Machine-learning estimates, not calculations

With ML-r²SCAN+rVV10, we obtain for Pm-3m KZnF3(100) on Fm-3m Rb2Se(111) a work of interfacial separation of 0.39 J/m2.

Calculations on Immm V3B4(110) on Fd-3m LiGa(100) with ML-r²SCAN+rVV10 yield a work of interfacial separation of 2.75 J/m2.

With ML-r²SCAN+rVV10, we obtain for Pnma Pt2Ge3(201) on F-43m LiZnN(100) (remark: this method failed a lab check: work of separation) a work of interfacial separation of 1.98 J/m2.

Calculations on Pt2Si3 (0001) grown on Nb2Se3 (10-1) with ML-r²SCAN+rVV10 yield a work of interfacial separation of 0.89 J/m2.